Machine-learning estimates, not calculations

Q: What does ML-predicted HSE06 give for interstitial C next to interstitial Co in silicon?
A: The pair binding energy for a Fermi level at mid-gap is 1.04 eV.

Task: estimate the surrogate HSE06 result for the 1NN complex of the Ge_Zr substitutional defect with Be at an interstitial site in monoclinic ZrO2 (remark: shallow levels aren't counted).
Answer: 0/-2 thermodynamic level (from VBM) 4.82 eV

Q: What does surrogate r2SCAN give for migration of interstitial Cr in YOF (space group R-3m) (rhombohedral, charge +2)?
A: The activation energy for migration is 1.86 eV.

Q: What does ML-predicted HSE06 give for Cu at an interstitial site next to the Y-on-Zn substitution in zinc-blende ZnSe (remark: shallow levels aren't counted)?
A: The +2/0 level below the conduction band minimum is 0.56 eV.

Q: What does ML-predicted HSE06 give for the 1NN complex of the Y-on-Hf substitution with substitutional P on the O site in monoclinic HfO2 (space group P21/c) (remark: shallow levels aren't counted)?
A: The position of the +2/+1 level above the VBM is 2.63 eV.

Task: estimate the surrogate HSE06 result for a titanium atom occupying a magnesium site beside arsenic in place of one magnesium atom in rock-salt MgO.
Answer: pair binding energy (As_Mg(+1) + Ti_Mg(+2) → As_Mg–Ti_Mg(+3)) -0.43 eV

Q: What does ML-HSE06 give for a nearest-neighbor pair of a N atom at an interstitial site and a Br atom occupying an O site in wurtzite ZnO?
A: The energy gain upon Br_O(+1) + N_i(0) → Br_O–N_i(+1) is -0.27 eV.

Task: estimate the ML-predicted HSE06 result for Zn at a Mo site beside a La_Mo substitution in 2H-MoS2.
Answer: pair binding energy (La_Mo(-1) + Zn_Mo(0) → La_Mo–Zn_Mo(-1)) 1.07 eV